Surrogate-model predictions

hexagonal Cd (0001) on top of CsCl-type NdHg (110); ML-estimated r2SCAN+rVV10; ideal work of separation (W_sep): 1.52 J/m²
rhombohedral Bi3Se4 (0001) on top of fluorite CaF2 (111); ML-estimated r2SCAN+rVV10 (remark: this method failed a lab check: work of separation); ideal work of separation (W_sep): 0.21 J/m²
cubic Ti2C (100) on top of cubic LaPd3 (100); ML-estimated r2SCAN+rVV10; ideal work of separation (W_sep): 4.09 J/m²
fcc Rh (100) on top of scheelite-type CaZnF4 (001); ML-estimated r2SCAN+rVV10 (remark: this method failed a lab check: work of separation); ideal work of separation (W_sep): 0.67 J/m²
NaCl-type ThGe (100) on top of L12 VIr3 (100); ML-estimated r2SCAN+rVV10; ideal work of separation (W_sep): 4.02 J/m²
orthorhombic ScAlN2 (010) [wurtzite (10-10)] on top of rhombohedral RbSmSe2 (10-11); ML-estimated r2SCAN+rVV10; ideal work of separation (W_sep): 0.93 J/m²
Fm-3m TbTe(100) on Fm-3m HfN(100); ML-estimated r2SCAN+rVV10; ideal work of separation (W_sep): 1.18 J/m²
zircon-type NbBO4 (110) on top of monoclinic ZnSiO3 (100); ML-estimated r2SCAN+rVV10; ideal work of separation (W_sep): 0.77 J/m²
C49 ZrSi2 (010) on top of tetragonal ZrO2 (100); ML-estimated r2SCAN+rVV10 (remark: this method failed a lab check: work of separation); ideal work of separation (W_sep): 1.78 J/m²
P-3m1 TiSe2(0001) on Pm-3m PrHg(111); ML-estimated r2SCAN+rVV10; ideal work of separation (W_sep): 1.59 J/m²
hexagonal Hf5Si3 (0001) on top of hexagonal Ho (0001); ML-estimated r2SCAN+rVV10; ideal work of separation (W_sep): 3.13 J/m²
P4/mmm CoPt(101) on Pbcn W2C(101); ML-estimated r2SCAN+rVV10; ideal work of separation (W_sep): 4.04 J/m²
hexagonal Nb3S4 (10-10) on top of hexagonal ZnO (10-10); ML-estimated r2SCAN+rVV10 (remark: this method failed a lab check: work of separation); ideal work of separation (W_sep): 1.33 J/m²
Ama2 Sr2SnS4(010) on Fd-3m Gd2Ti2O7(110); ML-estimated r2SCAN+rVV10; ideal work of separation (W_sep): 1.02 J/m²
Fm-3m Ag(100) on I4/mcm Ta2B(211); ML-estimated r2SCAN+rVV10; ideal work of separation (W_sep): 2.66 J/m²
cubic CoSi (110) on top of cubic Fe (110); ML-estimated r2SCAN+rVV10; ideal work of separation (W_sep): 3.91 J/m²
fcc Rh (111) on top of rhombohedral Sr2NI (0001); ML-estimated r2SCAN+rVV10 (remark: this method failed a lab check: work of separation); ideal work of separation (W_sep): 0.51 J/m²
TiN (001)–KBr (001) interface; ML-estimated r2SCAN+rVV10 (remark: this method failed a lab check: a work of adhesion's change between two substrates); separation work: 0.34 J/m²
β-K2SO4 (100) on top of orthorhombic SiS2 (100); ML-estimated r2SCAN+rVV10; ideal work of separation (W_sep): 0.25 J/m²
cubic LaRh2 (100) on top of tetragonal TaAs (001); ML-estimated r2SCAN+rVV10; ideal work of separation (W_sep): 3.94 J/m²
cubic SrTl (110) on top of tetragonal W5Si3 (110); ML-estimated r2SCAN+rVV10; ideal work of separation (W_sep): 2.16 J/m²
Pt(111) on TiB(101) (FeB structure); ML-estimated r2SCAN+rVV10 (remark: this method has passed no lab check, and failed one on pairs that react); separation work: 4.55 J/m²
trigonal SnS2 (0001) on top of tetragonal CuGaS2 (110); ML-estimated r2SCAN+rVV10; ideal work of separation (W_sep): 0.22 J/m²
cubic InSb (111)A on top of hexagonal GaS (0001); ML-estimated r2SCAN+rVV10; ideal work of separation (W_sep): 0.25 J/m²
tetragonal MoO2 (001) on top of triclinic Ca2V2O7 (100); ML-estimated r2SCAN+rVV10 (remark: this method failed a lab check: work of separation); ideal work of separation (W_sep): 1.59 J/m²
orthorhombic SrZrO3 (001) on top of tetragonal AcOCl (001); ML-estimated r2SCAN+rVV10; ideal work of separation (W_sep): 0.73 J/m²
orthorhombic ZrSi (010) on top of cubic TiC (100); ML-estimated r2SCAN+rVV10; ideal work of separation (W_sep): 2.32 J/m²
cubic VN (100) on top of orthorhombic AlInN2 (010) [wurtzite (10-10)]; ML-estimated r2SCAN+rVV10 (remark: this method failed a lab check: work of separation); ideal work of separation (W_sep): 1.73 J/m²
cubic LaZn (110) on top of tetragonal TiAl (110); ML-estimated r2SCAN+rVV10; ideal work of separation (W_sep): 2.28 J/m²
fcc Pt (100) on top of cubic Fe (110); ML-estimated r2SCAN+rVV10; ideal work of separation (W_sep): 5.39 J/m²
rhombohedral KSmS2 (0001) on top of spinel ZnAl2S4 (111); ML-estimated r2SCAN+rVV10; ideal work of separation (W_sep): 0.92 J/m²
Zn (0001)–MoO2 (010) interface; ML-estimated r2SCAN+rVV10 (remark: this method has passed no lab check, and failed one on pairs that react); separation work: 0.67 J/m²